{"formula": "ordered Cu2Se2.5S0.5", "sg": "Pmmn, #59", "xc": "ML-DFT (r2SCAN)", "room-temperature resistivity [μΩ-cm]": 86}
{"formula": "Y13InBiPd7", "sg": "P-62m", "xc": "ML-DFT (r2SCAN)", "room-temperature resistivity [μΩ-cm]": 159}
{"formula": "SmIrTi", "sg": "Pmmm", "xc": "ML-DFT (r2SCAN)", "room-temperature resistivity [μΩ-cm]": 81}
{"formula": "CrWB2", "sg": "Amm2, #38", "xc": "ML-DFT (r2SCAN)", "room-temperature resistivity [μΩ-cm]": 24.1}
{"formula": "Ni7Cu", "sg": "Fm-3m, #225", "xc": "ML-DFT (PBEsol)", "room-temperature resistivity [μΩ-cm]": 2.46}
{"formula": "Zr2SbC", "sg": "P63/mmc, #194", "xc": "ML-PBEsol with spin–orbit coupling", "room-temperature resistivity [μΩ-cm]": 22.9}
{"formula": "ReTaN", "sg": "P4/nmm, #129", "xc": "ML-PBEsol with spin–orbit coupling", "room-temperature resistivity [μΩ-cm]": 19.0}
{"formula": "V4GaNb8", "sg": "C2/m, #12", "xc": "ML-DFT (r2SCAN)", "room-temperature resistivity [μΩ-cm]": 147}
{"formula": "WNiSc2", "sg": "Pm, #6", "xc": "ML-DFT (r2SCAN)", "room-temperature resistivity [μΩ-cm]": 61}
{"formula": "Pd6Ca2Te", "sg": "Fm-3m, #225", "xc": "ML-DFT (r2SCAN)", "room-temperature resistivity [μΩ-cm]": 40.5}
{"formula": "Tc2MoZr", "sg": "Fm-3m, #225", "xc": "ML-DFT (r2SCAN)", "room-temperature resistivity [μΩ-cm]": 14.9}
{"formula": "SnRh3", "sg": "I4/mmm, #139", "xc": "ML-DFT (PBEsol)", "room-temperature resistivity [μΩ-cm]": 29.8}